compound  symmetry  functional  ionic permittivity
Sn2Ga2CdTa2TeS11  Cm  ML-r²SCAN  9.6
Ru3Ca2O8  C2/m  ML-r2SCAN and HSE06  6.7
ZrY2O5  Cmcm  ML-r²SCAN  8.9
RuAgH6  R-3  ML-r2SCAN and HSE06  4.7
Cu2Ba3Cs2Sb2S10  C2/m  ML-r2SCAN and r2SCAN+rVV10  6.3
NpPaRbO6  Imma  ML-PBEsol+U  12.4
BiBO3  R-3c  ML-r²SCAN  34.2
CoLiRb2F6  Fm-3m  ML-r2SCAN+U and HSE06  4.39
MoO3  Pna21  ML-r²SCAN  38.1
Ca6NiRu2O12  C2/m  ML-r2SCAN+U and HSE06  15.6
BeSb2Te4  R-3m  ML-r2SCAN and r2SCAN+rVV10  58
Sn2MnRaF8  P-1  ML-r2SCAN+U and HSE06  14.0